Within ML-HSE06, In on Cd's site in Cd2SeS (space group P3m1) (remark: further charges may be stable) is found to have a transition level above valence band (+1/0) of 1.71 eV. Within ML-r2SCAN+rVV10, the ZrN (001) (rock salt type)/Cr (110) interface (remark: this method failed a lab check) is found to have a work of separation of 2.76 J/m². Fe₃Co (space group P2/m) was studied in ML-r²SCAN (remark: without LO-TO splitting), where its highest zone-center phonon equals 315 cm-1. Within ML-r²SCAN, the CaCdTi₂O₆(110) surface (space group Pmc2₁) is found to have an ionization potential of 6.51 eV. Co₆Ge₂C (space group P4/mmm) was studied in ML-HSE06, where its estimated band gap equals 0.00 eV. LaPd₃ (110)/Ni (100) was studied in ML-r2SCAN+rVV10 (remark: this method failed a lab check), where its work of separation equals 3.59 J/m². Within ML-r²SCAN, Sr₂Sc₁₆Ga₃Si₆Pt₄ (space group F4̄3m) is found to have a plasma frequency of 1.15 eV. Within ML-r²SCAN, the PdTe₂/In₂AsP (110) interface is found to have an interface energy of 0.53 J/m².